Surrogate-model predictions

{"formula": "zinc-blende GaSb", "sg": "F-43m", "case": "Cl at a site normally held by Sb as a nearest neighbour of the Cu_Ga substitutional defect", "xc": "estimated HSE06", "binding energy (positive if they attract) (Cl_Sb(+2) + Cu_Ga(-2) → Cl_Sb–Cu_Ga(0)) [eV]": 1.43}
{"formula": "orthorhombic Si2N2O", "case": "Sn_Si-Co_i complex", "xc": "surrogate HSE06", "Fermi-level-dependent binding energy at mid-gap [eV]": 0.29}
{"formula": "sapphire (Al2O3)", "case": "B on Al's site next to a vacancy of O", "xc": "surrogate HSE06", "binding energy of the neutral pair [eV]": 0.44}
{"formula": "bixbyite In2O3", "case": "interstitial In next to interstitial Mn", "xc": "ML-HSE06", "binding energy (positive if they attract) (Fermi level at the conduction band's bottom) [eV]": 0.67}
{"formula": "Si-I", "case": "indium at a silicon site next to substitutional palladium on the silicon sublattice", "xc": "ML-predicted HSE06", "binding energy (positive if they attract) (Fermi level at the conduction band's bottom) [eV]": 0.3}
{"formula": "4H-SiC", "case": "Pt replacing a C atom next to S on the C site", "xc": "surrogate HSE06", "binding energy of the pair in charge state -1 [eV]": 1.28}
{"formula": "monoclinic HfO2", "case": "complex of La on the Hf site and a Mn atom occupying a Hf site", "xc": "surrogate HSE06", "pair binding energy at total charge -2 [eV]": 0.24}
{"formula": "zinc-blende InP", "case": "Ta at a site normally held by In as a nearest neighbour of P at a site normally held by In", "xc": "ML-predicted HSE06", "binding energy (positive if they attract) (P_In(0) + Ta_In(0) → P_In–Ta_In(0)) [eV]": 0.52}
{"formula": "zinc-blende SiGe", "case": "Sn atom occupying a Ge site next to a K interstitial, an ordered alloy", "xc": "ML-HSE06", "binding energy when E_F lies at the valence band's top [eV]": 0.11}
{"formula": "zircon-type ZrSiO4", "case": "Ti at a Zr site beside Cu in place of one Zr atom", "xc": "ML-HSE06", "binding energy of the complex formed via Cu_Zr(-1) + Ti_Zr(0) → Cu_Zr–Ti_Zr(-1) [eV]": 0.27}
{"formula": "diamond (C)", "case": "N atom at an interstitial site beside Ge in place of one C atom", "xc": "ML-predicted HSE06", "binding energy associated with Ge_C(0) + N_i(+1) → Ge_C–N_i(+1) [eV]": 0.53}
{"formula": "ceria (CeO2)", "sg": "Fm-3m", "case": "nearest-neighbour pair of a single Be interstitial and substitutional Al on the Ce site", "xc": "ML-estimated HSE06", "defect-pair binding energy for Al_Ce(0) + Be_i(+2) → Al_Ce–Be_i(+2) [eV]": 1.03}
{"formula": "quartz-type GeO2", "case": "nearest-neighbour configuration of Br substituting for O and Ti at a site normally held by Ge", "xc": "ML-HSE06", "binding energy at E_F = the host's own trapped hole's level [eV]": 0.19}
{"formula": "m-ZrO2", "case": "N on O's site next to W on Zr's site", "xc": "ML-estimated HSE06", "binding energy when E_F lies at the host's own trapped hole's level [eV]": -1.51}
{"formula": "CuAu-I ordered InGaAs2", "case": "Be_In-Sc_In complex, an ordered alloy", "xc": "ML-estimated HSE06", "binding energy, neutral complex from neutral partners [eV]": -0.02}
{"formula": "2H-WSe2", "sg": "P63/mmc", "case": "interstitial Cl adjacent to Mg occupying one W site", "xc": "ML-HSE06", "binding energy with the Fermi level at the valence band's top [eV]": 1.24}
{"formula": "wurtzite GaN", "sg": "P63mc", "case": "nearest-neighbor pair of substitutional yttrium on the gallium sublattice and calcium replacing a gallium atom", "xc": "estimated HSE06", "fixed-charge binding energy for Ca_Ga(-1) + Y_Ga(0) → Ca_Ga–Y_Ga(-1) [eV]": -0.07}
{"formula": "hafnon, HfSiO4", "case": "Zr on Si's site next to interstitial Ni", "xc": "surrogate HSE06", "energy lowering upon pairing, Zr_Si(0) + Ni_i(0) → Zr_Si–Ni_i(0) [eV]": 0.39}
{"formula": "β-Si3N4", "case": "nearest-neighbour pair of the P-on-Si substitution and a single Y atom replacing Si", "xc": "ML-HSE06", "charge-conserving binding energy for P_Si(-3) + Y_Si(-1) → P_Si–Y_Si(-4) [eV]": -0.85}
{"formula": "zinc-blende GaAs", "case": "nearest-neighbor pair of interstitial manganese and a Cr_i interstitial", "xc": "ML-predicted HSE06", "binding energy of the neutral pair [eV]": 0.66}
{"formula": "bulk 2H-WS2", "case": "interstitial Na atom immediately neighbouring Cl substituting for S", "xc": "ML-predicted HSE06", "binding energy (positive if they attract) (Cl_S(0) + Na_i(+1) → Cl_S–Na_i(+1)) [eV]": -0.07}
{"formula": "bulk 2H-MoS2", "case": "Si-on-Mo substitution directly beside a single N interstitial", "xc": "ML-predicted HSE06", "binding energy at E_F = the valence band's top [eV]": 1.2}
{"formula": "wurtzite ZnO", "case": "first-neighbour pair formed by Fe on the Zn sublattice and Nb substituting for Zn", "xc": "ML-estimated HSE06", "association energy for Fe_Zn(0) + Nb_Zn(+1) → Fe_Zn–Nb_Zn(+1) [eV]": 0.2}
{"formula": "InGaZnO4", "sg": "P2/m", "case": "nearest-neighbour pair of a single In vacancy and a single As atom replacing In, an ordered alloy", "xc": "ML-predicted HSE06", "binding energy of the complex formed via As_In(+2) + v_In(-3) → As_In–v_In(-1) [eV]": 2.45}
{"formula": "β-Ga2O3", "case": "single Na atom replacing Ga as a nearest neighbour of Ge on the Ga sublattice", "xc": "ML-predicted HSE06", "binding energy (positive if they attract) (Ge_Ga(+1) + Na_Ga(-1) → Ge_Ga–Na_Ga(0)) [eV]": 0.64}
{"formula": "hexagonal La2O3", "sg": "P-3m1", "case": "single Co interstitial immediately neighbouring the Mg_La substitutional defect", "xc": "ML-estimated HSE06", "pair binding energy (Mg_La(-1) + Co_i(+2) → Mg_La–Co_i(+1)) [eV]": 0.93}
{"formula": "zinc-blende ZnSe", "case": "Ag occupying one Zn site and a single Ag atom replacing Zn side by side", "xc": "ML-HSE06", "binding energy when E_F lies at the conduction band's bottom [eV]": -0.31}
{"formula": "bixbyite Y2O3", "case": "substitutional Ti on the Y site directly beside Zn occupying one Y site", "xc": "ML-HSE06", "binding energy (positive if they attract) (Ti_Y(-1) + Zn_Y(-2) → Ti_Y–Zn_Y(-3)) [eV]": 0.24}
{"formula": "germanium", "case": "first-neighbour pair formed by an extra Na atom between lattice sites and a single As atom replacing Ge", "xc": "estimated HSE06", "binding energy (attraction positive) for As_Ge(+1) + Na_i(+1) + 2 e⁻ → As_Ge–Na_i(0) [eV]": 0.11}
{"formula": "rutile SnO2", "case": "Ca substituting for Sn next to a Li interstitial", "xc": "estimated HSE06", "neutral binding energy [eV]": 2.83}
{"formula": "fluorite CaF2", "case": "C_F-Na_Ca pair", "xc": "ML-estimated HSE06", "pair binding energy at total charge +2 [eV]": 2.27}
{"formula": "bixbyite Sc2O3", "case": "Ti at a site normally held by Sc adjacent to Al occupying one Sc site", "xc": "ML-estimated HSE06", "fixed-charge binding energy for Al_Sc(0) + Ti_Sc(0) → Al_Sc–Ti_Sc(0) [eV]": 0.07}